Estimated by a model fitted to DFT

According to estimated r2SCAN+rVV10, rhombohedral PdCoO2(01-12)/cubic NaBr(100) (remark: this method failed a lab check: work of separation) has a work of separation of 0.52 J/m².
At the estimated r2SCAN+rVV10 level, hexagonal V2AlC(0001)/trigonal CaZn2As2(0001) (remark: this method failed a lab check: work of separation) shows a work of separation of 2.74 J/m².
At the estimated r2SCAN+rVV10 level, hexagonal Mo2GaC(0001)/TaN(10-11) (P-62m) shows a work of separation of 4.41 J/m².
At the estimated r2SCAN+rVV10 level, cubic InP(110)/rhombohedral Al4C3(0001) shows a work of separation of 0.52 J/m².
According to estimated r2SCAN+rVV10, cubic TaN(100)/tetragonal CoGa3(001) has a work of separation of 2.53 J/m².
According to estimated r2SCAN+rVV10, Pnma PbBr2(001) on I4/m Ga2Te5(100) has a work of separation of 0.24 J/m².
According to estimated r2SCAN+rVV10, fcc Au(111)/hexagonal CuAlO2(11-20) (remark: this method failed a lab check: work of separation) has a work of separation of 1.11 J/m².
According to estimated r2SCAN+rVV10, hexagonal Ta4AlC3(0001)/FeB-type ZrGe(010) has a work of separation of 3.7 J/m².